These notes report only estimates from a machine-learned model of what the named methods would give, not calculations or measurements. Some random noise has been added.

The interfacial work of separation for the Cd(0001)/V-ended VB2(0001) (aluminium diboride structure) interface with 5.6e14 Zr atoms per square centimetre (remark: this method has passed no lab check, and failed one on pairs that react), according to ML-predicted r2SCAN+rVV10, is 2.5 J/m2.
If ML-predicted r2SCAN is used for an extra C atom between lattice sites placed at the PdGa-on-Si(001) interface (remark: an idealized interface), the resulting dopant segregation energy (positive if the dopant prefers the semiconductor interior to every interface site) is -2.0 eV.
The ML-predicted r2SCAN prediction for the solute segregation energy (energy with the dopant at its preferred interface site less that with it in the semiconductor) of N substituting for Si placed at the amorphous Ta0.7Ga0.3O2.2-on-Si(001) interface (remark: an idealized interface; a learned potential made the glass) is -1.8 eV.
Density functional theory with ML-predicted HSE06 puts the neutral-pair binding energy (positive when the pair is more stable than its separate neutral parts) for WS2 (P63/mmc) with Fe substituting for W sitting right next to Hf at an interstitial site at 1.8 eV.
Checked the ML-predicted r2SCAN relaxed separation work for an interface holding 3.1 atoms/nm² of H between Pd(001) and NbN(001) (rock salt structure) (remark: not checked against measurements) and got 1.97 J/m2.
Note on the nearest-neighbour pair of Sb substituting for O and the Y-on-Ga substitution in β-Ga2O3: defect binding energy (pair and separate parts all uncharged, positive means bound) with ML-predicted HSE06 is -1.0 eV.
As for the Si-on-O substitution with one Sc atom in place of a host Cu atom as its nearest neighbour in Cu2O (Pn-3m), the pair dissociation energy (energy needed to split the neutral pair into isolated neutral defects) with ML-predicted HSE06 comes out at 0.9 eV.
The ML-predicted HSE06 pairing energy (isolated neutral defects minus neutral pair, positive if bound) for N at a site normally held by O and a single Zr interstitial side by side in fluorite CeO2 is 2.0 eV.
In the case of In(101)/TiSi-ended Mn5Si3-type Ti5Si3(10-11) with 3.3 atoms of B per square nanometre between film and substrate (remark: not checked against measurements), the relaxed separation work from ML-predicted r2SCAN is 1.7 J/m².
The neutral binding energy (referenced to the two isolated neutral defects, positive if pairing is favoured) that ML-predicted HSE06 assigns to the nearest-neighbour pair of Cu at an interstitial site and the Re-on-Cd substitution in zinc-blende CdTe is about 0.6 eV.
With the ML-predicted r2SCAN functional, the work of separation after relaxation for Ag(111)/α-cristobalite-type SiO2(101) with 13.5 atoms/nm² of Ti between film and substrate (remark: not checked against measurements) works out to 1.8 J/m2.
Within ML-predicted HSE06, the neutral binding energy (referenced to the two isolated neutral defects, positive if pairing is favoured) for Br at a site normally held by O and a single B interstitial side by side in La2O3 comes to -0.71 eV.
ML-predicted HSE06 puts the incremental binding energy (separate cluster and interstitial minus the combined complex, all neutral) for the complex formed when a single Ag interstitial joins the C3V cluster in Si (Fd-3m) at 4.7 eV.
For a complex of an extra F atom between lattice sites and C substituting for Ge at nearest-neighbour separation in SiGe, ordered as zinc blende (the real alloy is random), the defect binding energy (pair and separate parts all uncharged, positive means bound) at the ML-predicted HSE06 level of theory is 0.83 eV.
Within the ML-predicted HSE06 approximation, the association energy (energy released on pairing, with all species neutral) for germanium containing the F interstitial and substitutional S as nearest neighbours takes the value about 1.8 eV.
